# Values estimated by a neural network for real and hypothetical materials

With ML-DFT (r2SCAN), we obtain for Y2Pd2O5 (space group P4_2/m) an optical dielectric constant of 6.5.

With ML-r2SCAN+rVV10 with HSE06 band edges, we obtain for the P-6m2 LiPd (10-10)/Ia-3 Gd2O3 (110) interface (remark: this method failed a lab check; 4f levels left out) a Schottky barrier to the conduction band of 2.0 eV.